Neural-network predictions for real and hypothetical materials (not first-principles results):

Tb2CeRh4Sb3 [P-4m2, #115]
functional: ML-r2SCAN meta-GGA
transverse sound speed: 1.72 km/s

Ba2Rh3AgBi4 [P-4m2, #115]
functional: ML-r2SCAN+rVV10
reflectance (450 nm): 33.2 %

SrCu6Ga4 [P-6m2, #187]
functional: ML-r2SCAN meta-GGA
width of hyperbolic range: 0.000 eV

Zn2Co3 [I4/mmm, #139]
functional: ML-r2SCAN meta-GGA
interband ε2 (2 eV): 17.0